- V10Co2Ge6B2C (F-43m): ML-r²SCAN shear modulus of elasticity 122 GPa
- ordered Y3Mg0.5Zn0.5 (112) surface (I4/mmm, tetragonal): ML-r²SCAN electron work function 3.3 eV
- Al3Sc (111)/YSi (111) interface: ML-r²SCAN+rVV10 (remark: this method failed a lab check) W_sep 2.0 J/m2
- Si0.71Al0.24Ti0.05Ox glass: an ML model of a learned potential volumetric mass density 2.3 g/cm3